The numbers that follow are not calculations or measurements: all are machine-learned estimates of what the specified method would give. Some random noise has been added.

The relaxed adhesion energy (work per area to split the interface, minimized over which surface keeps the impurity) that ML-estimated r2SCAN+rVV10 assigns to the Ti (0001)/HfC (001) boundary decorated with 2.8e14 C atoms per square centimetre (remark: this method has passed no lab check, and failed one on pairs that react) is 3.7 J/m2.
The short answer is that the ML-estimated r2SCAN+rVV10 separation energy per unit area (after relaxation, impurity kept on the side that minimizes the energy) for HfSiO4 (101) coated with Nb (110), with 9.7 atoms of Cl per square nanometre at the boundary (remark: this method failed a lab check: a work of adhesion's change between two substrates) is 0.6 J/m2.
Density functional theory with ML-estimated hybrid DFT (HSE06) puts the interstitial binding energy (relative to the existing neutral cluster and a distant neutral interstitial, positive if bound) for Si containing a single Au interstitial attached to the Be4V cluster at 4.32 eV.
The short answer is that the ML-estimated DFT (r2SCAN) solute segregation energy (energy with the dopant at its preferred interface site less that with it in the semiconductor) for Ta at an interstitial site at the SiGe (110) face beneath a layer of PdBi2 (remark: an idealized interface) is about -1.86 eV.
For substitutional Be on the Ge site sitting between the YSi film and the Ge (110) surface (remark: an idealized interface), the ML-estimated DFT (r2SCAN) bulk-to-interface transfer energy (dopant energy at the best interface site minus that in the semiconductor) is -0.84 eV.
In the case of Pd2Si (11-21) covered first with Ti at a coverage of 0.88 ML and then with W (110) (remark: this method has passed no lab check, and failed one on pairs that react), the relaxed separation work from ML-estimated r2SCAN+rVV10 is 4.3 J/m2.
The table lists the ML-estimated hybrid DFT (HSE06) binding energy (neutral defects, energy released on pairing) for a complex of N in an interstitial position and N in an interstitial position (N_i–N_i) in Si as about 1.0 eV.
Note on Mo (110)/V-terminated SrVO3 (001) with a sheet density of 3.4e14 N atoms per cm² between film and substrate (remark: this method has passed no lab check, and failed one on pairs that react): work of separation (relaxed separated slabs minus the joined interface, per unit area, with the impurity on its preferred side) with ML-estimated r2SCAN+rVV10 is 2.17 J/m2.
